A fitted model's guesses for possibly hypothetical materials (not simulated directly).

ML-r²SCAN gives orthorhombic Nd3ReO7 (space group Amm2, no. 38) a bulk modulus of 138 GPa.

ML-HSE06 with spin–orbit coupling gives an Al0.3125Ga0.6875As0.5625P0.4375/AlP heterostructure grown on GaAs(001) (remark: this method failed a lab check) a VBO (Al0.3125Ga0.6875As0.5625P0.4375 − AlP) of 0.60 eV.

ML-r²SCAN+rVV10 gives triclinic Cu2CdSiTeSe3 (space group P1, no. 1) (temperature: 300) a lattice contribution to the thermal conductivity at room temperature (directional average, single isotope per element, r2SCAN + BTE) of 3.01 W m-1 K-1.

ML-r²SCAN+rVV10 predicts that Sb(0001) on brookite-structured TiO2(110) (remark: this method failed a lab check) has a work of separation (WoS) of 0.32 J/m2.

ML-r²SCAN+rVV10 gives trigonal Mg2In2Te5 (space group P-3m1, no. 164) (remark: without LO-TO splitting) a highest phonon wavenumber at q = 0 (without LO–TO splitting) of 248 cm-1.

ML-r²SCAN gives trigonal K2Li12Te7 (space group P-3, no. 147) a conduction-band effective mass of 0.58 m_e.

ML-r²SCAN+rVV10 gives melt-quenched amorphous Ca-Al-B-O (cation ratio Ca:Al:B = 64:30:6) (remark: a learned potential made the glass) an elastic modulus of 80 GPa.

ML-r²SCAN predicts that melt-quenched amorphous Si-Ta-Sr-O (cation ratio Si:Ta:Sr = 51:41:8) (remark: a learned potential made the glass) has a predicted gap with tail states of 3.94 eV.

ML-r²SCAN gives orthorhombic NiZr6N4 (space group Cmcm, no. 63) a plasma frequency ωp of 3.17 eV.

ML-r²SCAN gives amorphous Si56Al44 oxynitride with 21% N (remark: a learned potential made the glass) a ΔE_form of -2.54 eV/atom.

ML-r²SCAN gives Tb3Sn6Ga2 (space group Im-3m) an electrical resistivity at 300 K of 50 micro-ohm cm.

ML-r²SCAN gives CoIn5 (space group P1) a bulk modulus of 55 GPa.

ML-r²SCAN predicts that hexagonal Sc8Zn3Fe3Pt2 (space group P-62m, no. 189) has a predicted VBM–CBM gap of 0.00 eV.

ML-r²SCAN predicts that monoclinic La2Ir2Al (space group Cm, no. 8) has a plasma frequency ωp of 2.58 eV.

ML-r²SCAN+rVV10 predicts that Pb(001) on Na2O(111) (antifluorite structure) (remark: this method failed a lab check) has a work of separation (WoS) of 0.35 J/m2.

ML-r²SCAN gives rhombohedral Nb3As(CrO4)6 (space group R3, no. 146) (at 300 K) a phonon thermal conductivity of the isotopically pure crystal of 1.30 W m-1 K-1.